Crystal	Symmetry	System	Theory	Remark	Result
GeO2(10-10) [P3_121]/HfO2(110) [P4_2/mnm], lattice match 2	-	-	ML-r2SCAN+rVV10 with HSE06 band edges	-	valence offset (film less substrate) -0.84 eV
Y2Pd3O5	Cmc21	-	ML-r²SCAN	-	predicted band gap 0.00 eV
SrMo3O10	P2_1/c, No. 14	-	ML-r²SCAN	-	predicted band gap 2.77 eV
CaYAgSe3	P2_1/m, No. 11	-	ML-r²SCAN	-	shear modulus 22.9 GPa
ZrAlIn4Ga4Ag5Au5	P4/mmm, No. 123	-	ML-r²SCAN	-	bulk modulus 95 GPa
Li4Be2ZnAg2F12	Pc, No. 7	-	ML-r²SCAN	-	shear modulus 19.5 GPa
As4PTe3	Pm-3m, No. 221	-	ML-r2SCAN+rVV10	-	plasma frequency 8.74 eV
ZnZrOx glass (Zn:Zr = 69:31)	-	-	ML-r2SCAN+rVV10	a learned potential made the glass	Young's modulus 104 GPa
CrAl2S6	Fdd2	-	ML-r2SCAN+U	-	formation energy -0.85 eV/atom
Zr2Co2Zn	Immm, No. 71	-	ML-r²SCAN	-	predicted band gap 0.00 eV
La-Si-O-N glass (cation ratio La:Si = 69:31, N/(N+O) = 0.13)	-	-	ML-r²SCAN	a learned potential made the glass	predicted gap with tail states 3.41 eV
NH4NiAsO4·H2O	Pmn2_1, No. 31	-	ML-HSE06	-	electronic permittivity 2.77
trizinc tellurate	C2/c, No. 15	(010) surface plane, from the bulk band edges	ML-HSE06	-	ionization energy 7.82 eV
ZnxCd1−xS (x = 0.6875)–ZnxMg1−xS (x = 0.4375) heterointerface, (001) orientation, at the in-plane lattice constant of GaAs0.9375P0.0625	-	-	ML-HSE06+SOC	this method failed a lab check	electron barrier from the first layer into the second 0.59 eV
Pm-3m TbZn(110) on Fm-3m Na2Te(110)	-	-	ML-r2SCAN+rVV10	this method failed a lab check	work of separation 0.83 J/m²
BeCu contact to c-BN(001)	-	-	ML-r2SCAN with HSE06 band edges	this method failed a lab check	electron barrier 3.09 eV